Machine-learning estimates, not calculations

* 3C-SiC, interstitial N diffusion, q=+3: ML-estimated DFT-r2SCAN migration barrier 2.39 eV
* wurtzite GaN in P6₃mc, Fᵢ-Liᵢ associate: ML-estimated DFT-HSE06 association energy ((Fᵢ-Liᵢ)× formed from Fᵢ′ + Liᵢ•, energy released on pairing) 0.91 eV
* diamond-cubic Ge in Fd3̄m, Te_Ge-Kᵢ associate: surrogate DFT-HSE06 association energy ((Te_Ge-Kᵢ)• formed from Te_Ge•• + Kᵢ• + 2 e⁻, energy released on pairing) 0.07 eV
* ZnTe in F-43m, Al migration by the interstitial mechanism, zinc-blende, charge +3: surrogate DFT-r2SCAN migration barrier 1.19 eV
* 2H-WSe₂ in P6₃/mmc, Be_W-Fᵢ associate: ML-estimated DFT-HSE06 (remark: shallow levels aren't counted) transition level ε(2−/−) measured down from the CBM 0.56 eV
* monoclinic InGaZnO₄ in P2/m, Ti_Zn-Mnᵢ associate, an ordered alloy: ML-predicted DFT-HSE06 association energy (EF at the CBM, energy released on pairing) 0.12 eV
* zinc-blende BN, F_N-V_B associate: ML-predicted DFT-HSE06 (remark: shallow levels aren't counted) donor ionization energy (0/+) 3.96 eV
* 2H-WS₂ in P6₃/mmc, Re_W-V_S associate: ML-DFT-HSE06 association energy (EF at the CBM, energy released on pairing) 0.87 eV
* fluorite-type CaF₂, interstitial Br diffusion, q=-1: ML-DFT-r2SCAN migration barrier 0.91 eV
* rutile SnO2 in P42/mnm, interstitial Cu next to interstitial H: ML-estimated DFT-HSE06 (remark: shallow levels aren't counted) transition level ε(0/2+) measured from the VBM 2.78 eV
* rutile TiO₂ in P4₂/mnm, Fe_Ti-Sc_Ti associate: ML-DFT-HSE06 (remark: shallow levels aren't counted) transition level ε(+/2+) measured from the VBM 0.24 eV
* monoclinic ZrO2 in P21/c, Ga on Zr's site next to P on O's site: ML-DFT-HSE06 association energy ((Ga_Zr-P_O)•• formed from Ga_Zr′ + P_O•••, energy released on pairing) 2.75 eV
* zinc-blende CdTe in F-43m, F on Te's site next to interstitial O: surrogate DFT-HSE06 association energy ((F_Te-Oᵢ)′ formed from F_Te′ + Oᵢ×, energy released on pairing) 0.69 eV
* beta-Ga₂O₃ in C2/m, Mo_Ga-Oᵢ associate: estimated DFT-HSE06 association energy (Fermi level at the host's own trapped hole's level, energy released on pairing) -1.15 eV
* wurtzite ZnO in P63mc, interstitial Cu next to interstitial Zn: ML-predicted DFT-HSE06 association energy (EF at midgap, energy released on pairing) -0.75 eV
* cubic InP in F4̄3m, Al_In-Si_P associate: ML-estimated DFT-HSE06 association energy ((Al_In-Si_P)× formed from Al_In× + Si_P′ + h⁺, energy released on pairing) 0.06 eV
* zinc-blende ZnSe, interstitial Au diffusion, q=-1: ML-predicted DFT-HSE06 migration barrier 0.88 eV
* wurtzite AlN, Be_Al-Kᵢ associate: ML-DFT-HSE06 association energy (neutral pair from neutral constituents, energy released on pairing) 5.72 eV
* HfZrO4 in Pc, Cu on Zr's site next to interstitial O, an ordered alloy: ML-estimated DFT-HSE06 (remark: shallow levels aren't counted) acceptor ionization energy (−/0) 1.33 eV
* hexagonal La2O3 in P-3m1, F on O's site next to interstitial Li: ML-predicted DFT-HSE06 association energy ((F_O-Liᵢ)′′ formed from F_O′ + Liᵢ′, energy released on pairing) 0.3 eV
* m-HfO₂, Sr_Hf-Naᵢ associate: ML-DFT-HSE06 association energy (EF at the CBM, energy released on pairing) 0.31 eV
* theta-Al₂O₃, Hf_Al-Re_Al associate: surrogate DFT-HSE06 association energy (neutral pair from neutral constituents, energy released on pairing) 1.29 eV
* cubic diamond (C), Br_C-Sn_C associate: estimated DFT-HSE06 (remark: shallow levels aren't counted) transition level ε(0/+) measured from the VBM 3 eV
* sphalerite (ZnS), Be_Zn-Fᵢ associate: surrogate DFT-HSE06 association energy ((Be_Zn-Fᵢ)′ formed from Be_Zn× + Fᵢ′, energy released on pairing) 0.14 eV